Output of a DFT surrogate for known or invented materials:

When triclinic BaSr7Ca16As8N8 (space group P-1) is calculated with ML-r2SCAN and r2SCAN+rVV10, the εs is 24.4.

We ran ML-r2SCAN+rVV10 with HSE06 band edges on a Pt3Sn(111)/ZrO2(−111) (baddeleyite type) stack and found that its n-type Schottky barrier is 2.02 eV.

When a-SiAlOxNy (Si:Al = 70:30, O:N = 90:10) is calculated with ML-r2SCAN meta-GGA (remark: a learned potential made the glass), the static relative permittivity is 5.20.

When the (110) surface of cubic SrB12 (space group Fm-3m) is calculated with ML-r2SCAN meta-GGA, the vacuum work function is 3.46 eV.